Surrogate-model predictions

We ran ML-predicted HSE06 on a complex of substitutional Lu on the Hf sublattice and Si at an O site in monoclinic HfO2 (P21/c) and found that its complex binding energy with E_F at the conduction band's bottom is -0.49 eV.

We ran surrogate HSE06 on As at a Ga site paired with substitutional C on the O sublattice in monoclinic Ga2O3 and found that its binding energy for As_Ga(0) + C_O(0) → As_Ga–C_O(0) is 1.74 eV.

We ran surrogate HSE06 on Cl on the O sublattice and Li at a site normally held by Al on neighbouring sites in alpha-Al2O3 (R-3c) and found that its pair binding energy for a Fermi level at mid-gap is 1.76 eV.

We ran ML-estimated HSE06 on the nearest-neighbour configuration of a single Al atom replacing Sc and substitutional Ag on the Sc site in cubic Sc2O3 and found that its energy gain upon Ag_Sc(0) + Al_Sc(0) → Ag_Sc–Al_Sc(0) is 0.55 eV.

When the Mo_Ca-H_i pair in fluorite CaF2 is calculated with ML-predicted HSE06, the binding energy (attraction positive) for Mo_Ca(0) + H_i(-1) → Mo_Ca–H_i(-1) is 1.11 eV.

When the Te-on-Si substitution directly beside Be at a site normally held by Si in 3C-SiC is calculated with ML-estimated HSE06 (remark: shallow levels aren't counted), the transition level above valence band (+1/0) is 0.43 eV.

We ran ML-HSE06 on the Zr-on-Ge substitution with In at a site normally held by Ge as its nearest neighbour in rutile GeO2 (P42/mnm) (remark: shallow levels aren't counted) and found that its transition level above valence band (+1/0) is 0.05 eV.

When migration of interstitial C in ZrO2 (P21/c) (monoclinic, charge +2) is calculated with estimated HSE06, the migration energy is 1.6 eV.

When an extra H atom between lattice sites as a nearest neighbour of the Li interstitial in wurtzite GaN (P63mc) is calculated with ML-HSE06, the binding energy with pair and constituents neutral is 1.75 eV.

When the 1NN complex of one As atom in place of a host Si atom with one Li atom in place of a host Si atom in α-quartz SiO2 is calculated with estimated HSE06, the binding energy with the Fermi level at the conduction band's bottom is -1.42 eV.

When the Ca_Hf-Hf_O pair in Hf0.5Zr0.5O2 in hafnia's polar orthorhombic form, with Hf and Zr in alternate (001) planes is calculated with surrogate HSE06 (remark: shallow levels aren't counted), the transition level above valence band (-1/-2) is 4.22 eV.